At the ML-r²SCAN level, SrSiN2 in Pbca shows an electronic dielectric constant of 4.62. According to ML-r²SCAN, Po3TiO8 in No. 2 has an electronic dielectric constant of 6.12. According to ML-r2SCAN and HSE06, Lu2Ni(SO4)2(PoO3)2 in No. 2 has an electronic dielectric constant of 3.52. According to ML-r²SCAN, Rb2OsF6 in No. 164 has an ion-clamped dielectric constant (r²SCAN) of 2.40. According to ML-r²SCAN, Ag2SeF4 in No. 123 has an ion-clamped dielectric constant (r²SCAN) of 3.63. According to ML-r²SCAN, HgYAsTe in No. 5 has an ion-clamped dielectric constant (r²SCAN) of 12.5. At the ML-HSE level, Fe2P3O10Cl in No. 33 shows an electronic dielectric constant of 2.95. At the ML-r2SCAN+U and HSE06 level, BeCoTeO5 in C2/c shows an electronic dielectric constant of 3.74. According to ML-HSE, BaHfCrN4 in No. 11 has an electronic dielectric constant of 5.81. At the ML-HSE level, SrSeO4 in No. 141 shows an electronic dielectric constant of 2.61. According to ML-r²SCAN, SrGeAsPO8 in P1 has an electronic dielectric constant of 3.01. According to ML-r2SCAN+U and HSE06, Bi2FePdO6 in No. 6 has an electronic dielectric constant of 7.33. At the ML-r²SCAN level, CaSiO3 in No. 63 shows an ion-clamped dielectric constant (r²SCAN) of 3.34. At the ML-r²SCAN level, Ag2HgSiSe4 in Pmn21 shows an ion-clamped dielectric constant (r²SCAN) of 8.4. At the ML-r²SCAN level, Ga2S3 in No. 169 shows an ion-clamped dielectric constant (r²SCAN) of 5.53. At the ML-PBE0 level, DyZn3Hf3F21 in No. 90 shows an electronic dielectric constant of 2.06. At the ML-r²SCAN level, Tm2Al2Si11C11O6 in P3m1 shows an ion-clamped dielectric constant (r²SCAN) of 5.59. At the ML-HSE level, ZrNF in No. 14 shows an electronic dielectric constant of 5.09. According to ML-r²SCAN, Sr3TeO4I2 in No. 38 has an electronic dielectric constant of 3.74. According to ML-HSE, Zn2HfO4 in No. 62 has an electronic dielectric constant of 3.49. According to ML-HSE, Ba2Co3O8 in No. 2 has an electronic dielectric constant of 5.59. According to ML-HSE, C8H15NO2 in No. 2 has an electronic dielectric constant of 2.38. According to ML-r²SCAN, Ge5SiO12 in P-4m2 has an electronic dielectric constant of 3.75. At the ML-HSE level, VZn2ReBi6O17 in No. 11 shows an electronic dielectric constant of 5.27.